formula; space group; system; functional; remark; result
amorphous SiO2/HfO2 with an oxide layer of 75% P and 25% Ca; -; -; ML-r²SCAN; "a learned potential made the glass; this method failed a lab check; the HfO2 is largely crystalline"; threshold voltage shift -0.546 V
Ni3Be2Ga2; R3m; -; ML-r²SCAN; -; intraband plasma energy at the r2SCAN level 5.66 eV
Ba5Sb4; Cmce, no. 64; interstitial H, in the growth that favours it most; ML-r²SCAN+rVV10 with HSE06 band edges; further charges may be stable; formation energy with the Fermi level at midgap 0.93 eV
Sr3CuRhO6; C2/c; -; ML-r²SCAN; -; B_0 115 GPa
K3Y3MnGe2S9; P31m, no. 157; temperature: 300; ML-r²SCAN; -; κ_L (avg., isotopically pure, 300 K, r2SCAN-BTE) 1.60 W/m-K
HfCuAs2; P4/nmm, no. 129; -; ML-r²SCAN; -; heat of formation -0.60 eV atom⁻¹
CsBaP; Pnma; -; ML-r²SCAN; -; hole effective mass 1.47 mₑ
tetragonal double perovskite Sr2ZnWO6; -; (001) face; ML-r²SCAN+U+rVV10; -; surface energy σ 1.41 J/m^2
amorphous Si30Ga7Se63; -; -; an ML model of a learned potential; -; ρ_mass 3.28 g/cm^3
amorphous Si81Ni19 oxynitride with 13% N; -; -; ML-r²SCAN+rVV10; a learned potential made the glass; mass density ρ_m 2.66 g/cm^3
In8FeCo2; C2/m; -; ML-r²SCAN; -; predicted bandgap energy 0.00 eV
amorphous Y38Zr32Hf30 oxynitride with 29% N; -; -; ML-r²SCAN+rVV10; a learned potential made the glass; E_form -3.14 eV atom⁻¹
GdIn; P4/mmm, no. 123; (001) face; ML-r²SCAN; -; vacuum work function 3.73 eV
Zr2Ti2C3; C2/m, no. 12; neutral Ti vacancy, Ti-rich; ML-r²SCAN; -; formation enthalpy 5.52 eV
Sr3Cr2IrF18; C2; -; ML-r²SCAN+U; -; effective mass of electrons 33 mₑ
Ge2TeO6; P-31m; (10-12) surface; ML-r²SCAN; -; ionization energy 6.56 eV
Se; Fd-3m; Al on Se's site; ML-HSE06; further charges may be stable; trap level E_t − E_v (1+/0) 0.35 eV
SrLu2Se4; P2/m; -; ML-HSE06; -; high-frequency relative permittivity 5.63
TixSi1−xO2 (x = 0.9)/SiGe3 heterojunction; -; -; ML-r²SCAN with hybrid band edges; "a learned potential made the glass; this method failed a lab check"; conduction band offset ΔE_c (positive if lower in the semiconductor) 0.84 eV
Al0.0625Ga0.9375As/In0.875Ga0.125P on Al0.4375Ga0.5625As(001); -; -; ML-HSE06+SOC; this method failed a lab check; conduction band offset ΔE_c (positive if lower in the first layer) -0.15 eV
Y2Zr4Al3N3; C2/c; -; ML-r²SCAN; -; G 92 GPa
amorphous Zn26.2Hf9.8Zr8.5O41.1N14.4; -; -; ML-r²SCAN+rVV10; a learned potential made the glass; mass density ρ_m 6.72 g/cm^3
C30H18N4O6; P1, no. 1; -; ML-r²SCAN+rVV10; -; predicted bandgap energy 1.73 eV
Cd(0001) on top of Si2N2O(110) (sinoite type); -; -; ML-r²SCAN+rVV10; this method failed a lab check; separation work 1.01 J/m^2
CaFeAsF; P4/nmm; -; ML-HSE06; -; predicted bandgap energy 1.00 eV
amorphous Al59Hf18Mg17Ti6 oxide; -; -; ML-r²SCAN+rVV10; a learned potential made the glass; E_form -3.30 eV atom⁻¹
GeSe2; I-42d, no. 122; Br on the Se site; ML-r²SCAN+rVV10 with HSE06 band edges; further charges may be stable; trap level E_t − E_v (0/1-) 1.41 eV
PbBi2O4; P2, no. 3; (101) face, from the bulk band edges; ML-HSE06; -; ionization energy 5.37 eV
amorphous Fe-Co-C-B (28 at.% Co, 11 at.% C and 5 at.% B, balance Fe); -; -; ML-r²SCAN; "a learned potential made the glass; the modulus is about 15% above a fully relaxed glass's"; Young's modulus 164 GPa
tetragonal AlInP2(100) [zincblende (110)] with a rhombohedral Bi4Se3(0001) overlayer; -; -; ML-r²SCAN+rVV10 with HSE06 band edges; this method failed a lab check; n-type Schottky barrier 1.22 eV
orthorhombic PdS2(001) with a tetragonal WSi2(110) overlayer; -; -; ML-r²SCAN+rVV10 with HSE06 band edges; this method failed a lab check; n-type Schottky barrier 0.33 eV
ZnCaPd2O6; Cmmm, no. 65; -; ML-r²SCAN+U; -; high-frequency relative permittivity 9.1